Rough figures, taken from calculations and perturbed at random

Calculations on a complex of a Hf monovacancy and a Sn dopant on a Hf site in baddeleyite-type HfO₂ with approximate HSE06 (remark: the host may rearrange around Sn_Hf–v_Hf(-2); Sn_Hf–v_Hf(-4) may not be converged; Sn_Hf–v_Hf can rearrange into a lower defect) yield a (2-/4-) level relative to the valence band maximum of 2.3 eV.